formula & method & remark & work of separation W_sep [J m⁻²] \\
\hline
CuZn(110) on wolframite-structured InTaO₄(010) & ML-r²SCAN+rVV10 & this method failed a lab check & 1.18 \\
CoAl(110) on Sn-ended orthorhombic perovskite-structured CaSnO₃(010) & ML-r²SCAN+rVV10 & this method failed a lab check & 2.24 \\
Nb(110) on C40-structured TaSi₂(0001) & ML-r²SCAN+rVV10 & this method failed a lab check & 4.81 \\
In(101) on wolframite-structured ZnWO₄(010) & ML-r²SCAN+rVV10 & this method failed a lab check & 0.48 \\
Ir(001) on anti-rutile-structured Ti₂N(110) & ML-r²SCAN+rVV10 & this method failed a lab check & 5.09 \\
Ir(001) on rock salt-structured TaC(110) & ML-r²SCAN+rVV10 & this method failed a lab check & 5.47 \\
Cu(001) on antifluorite-structured Na₂O(111) & ML-r²SCAN+rVV10 & this method failed a lab check & 0.54 \\
Ag(001) on fluorite-structured CoSi₂(111) & ML-r²SCAN+rVV10 & this method failed a lab check & 2.38 \\
Sr(111) on rutile-structured MgF₂(101) & ML-r²SCAN+rVV10 & this method failed a lab check & 0.67 \\
Bi(0001) on Li2O(111) (antifluorite structure) & ML-r²SCAN+rVV10 & this method failed a lab check & 0.27 \\
Mo(110) on NiSi2(110) (fluorite structure) & ML-r²SCAN+rVV10 & this method failed a lab check & 4.24 \\
TiAl(101) on TiSi(001) (FeB structure) & ML-r²SCAN+rVV10 & this method failed a lab check & 3.11 \\